# Values estimated by a neural network for materials that may not exist (not first-principles results)

Hf₅V₂Fe₂ in C2/m, no. 12 by ML-DFT (r2SCAN) → mean imaginary part of the interband dielectric function from 800 to 2500 nm 42.2
amorphous Fe70Si12B18 by ML-DFT (r2SCAN) (remark: a learned potential made the glass) → average nearest-neighbor bond length 2.472 angstrom